cubic Ir(100) deposited on tetragonal Ga₂Te₅(100), fit 2 by ML-r2SCAN+rVV10 (remark: this method failed a lab check) -> interfacial work of separation 2.8 J/m^2
Fdd2 Ba3P4(010) on Im-3m Nb(110) by ML-r2SCAN+rVV10 (remark: this method failed a lab check) -> interfacial work of separation 2.2 J/m^2
cubic SrTiO₃(100) deposited on tetragonal CuGaS₂(110) by ML-r2SCAN+rVV10 (remark: this method failed a lab check) -> interfacial work of separation 0.9 J/m^2
rhombohedral KPrTe₂(0001) deposited on rhombohedral Sb₂Te₃(0001) by ML-r2SCAN+rVV10 (remark: this method failed a lab check) -> interfacial work of separation 0.3 J/m^2
cubic ZrRu(100) deposited on LiRuO₂(101̄4) [R3̄m] by ML-r2SCAN+rVV10 (remark: this method failed a lab check) -> interfacial work of separation 4.1 J/m^2
rhombohedral NaScO₂(101̄4) deposited on cubic ZnAl₂O₄(111) by ML-r2SCAN+rVV10 (remark: this method failed a lab check) -> interfacial work of separation 2.1 J/m^2
rhombohedral CdCl₂(0001) deposited on body-centered cubic W(100), fit 4 by ML-r2SCAN+rVV10 (remark: this method failed a lab check) -> interfacial work of separation 1.1 J/m^2
monoclinic In₂Ge₂O₇(010) deposited on tetragonal CuGaSe₂(110) by ML-r2SCAN+rVV10 (remark: this method failed a lab check) -> interfacial work of separation 1.1 J/m^2
Fm-3m NaCl(100) on C2/m SrBi2O4(100) by ML-r2SCAN+rVV10 (remark: this method failed a lab check) -> interfacial work of separation 0.2 J/m^2
tetragonal SrWO₄(001) deposited on hexagonal LaSeF(0001) by ML-r2SCAN+rVV10 (remark: this method failed a lab check) -> interfacial work of separation 0.8 J/m^2
tetragonal Nb₃Si₂(100) deposited on TiSe₃(001) [P2₁/m] by ML-r2SCAN+rVV10 (remark: this method failed a lab check) -> interfacial work of separation 2.5 J/m^2
Cmcm TiSi2(010) on P21/m TaSe3(10-1) by ML-r2SCAN+rVV10 (remark: this method failed a lab check) -> interfacial work of separation 1.4 J/m^2